About these data: all values are estimated by a machine-learned model of the named method and are neither calculated nor measured. Some random noise has been added.

For the neutral-pair binding energy for a single Ag interstitial with the Pt interstitial as its nearest neighbour in zinc-blende BAs, the ML-estimated HSE06 value is 2.0 eV.
The ML-estimated HSE06 prediction for the defect-defect binding energy of the first-neighbour pair formed by the Pt-on-Mo substitution and a single Ge atom replacing Mo in monolayer MoSe2 (remark: all defects neutral) is 1.36 eV.
For the binding energy (energy released when two neutral defects form a neutral pair) for an interstitial Co atom and Se substituting for C on neighbouring sites in 4H-SiC, the ML-estimated HSE06 value is 0.36 eV.
Next is the Au_i defect directly beside Sb on the Se sublattice in WSe2 (P63/mmc), where ML-estimated HSE06 puts the pair stabilization energy (energy saved by combining two neutral defects into a neutral complex) at 0.9 eV.
